Values estimated by a neural network for known or invented materials:

We ran ML-r²SCAN+rVV10 on Sr2InSbP (space group P21/m) and found that its estimated bandgap is 0.00 eV.
We ran ML-DD-r²SCANH with spin-orbit coupling on orthorhombic BrCl2Cs5O (space group Immm) and found that its estimated bandgap is 3.87 eV.